Machine-learning estimates for materials that may not exist (not calculations)

Calculations on SrCuNH in P4/nmm with ML-r2SCAN+rVV10 yield a volume of 14 A^3/atom.